Crystal, Theory, Remark, EF − Ev at the interface [eV]
film of cubic ThN (100) on cubic PbS (100), ML-r2SCAN+rVV10 with HSE06 band edges, this method failed a lab check, 0.85
film of delafossite PtCoO2 (11-20) on orthorhombic FeSe2 (101), ML-r2SCAN+rVV10 with HSE06 band edges, this method failed a lab check, 0.79